ML estimates for real and hypothetical materials (not calculations)

ML-r2SCAN+rVV10 run on Ag(111)/YOF(0001) (rhombohedral oxyfluoride type) stack (remark: this method failed a lab check) finished: interfacial cleavage energy = 0.44 J m-2
ML-r2SCAN+rVV10 run on Mg(0001)/SiO2(101) (α-cristobalite structure) stack (remark: this method failed a lab check) finished: interfacial cleavage energy = 0.19 J m-2
ML-r2SCAN+rVV10 run on Au(111) on PtSi(111) (MnP structure) (remark: this method failed a lab check) finished: interfacial cleavage energy = 2.25 J m-2
ML-r2SCAN+rVV10 run on Pb(001)/Ca-terminated CaSnO3(010) (orthorhombic perovskite type) stack (remark: this method failed a lab check) finished: interfacial cleavage energy = 0.49 J m-2
ML-r2SCAN+rVV10 run on TiN(001)/Ni2Si(100) (Co2Si type) stack (remark: this method failed a lab check) finished: interfacial cleavage energy = 2.27 J m-2
ML-r2SCAN+rVV10 run on TiAl(101)/MgSiN2(100) (β-NaFeO2 type) stack (remark: this method failed a lab check) finished: interfacial cleavage energy = 2.53 J m-2
ML-r2SCAN+rVV10 run on Sn(100) on Y2Si2O7(111) (thortveitite structure) (remark: this method failed a lab check) finished: interfacial cleavage energy = 0.49 J m-2
ML-r2SCAN+rVV10 run on Cu(001) on RhSi(001) (FeSi structure) (remark: this method failed a lab check) finished: interfacial cleavage energy = 2.98 J m-2